Approximate values from a learned model for materials that may not exist (not simulated directly).

When TiCoPt2 (space group P4/mmm, tetragonal) is calculated with ML-r2SCAN, the plasma frequency is 3.21 eV.
We ran ML-r²SCAN+rVV10 on amorphous Hf90Si7Ta3 oxide (remark: a learned potential made the glass) and found that its formation energy is -3.66 eV/atom.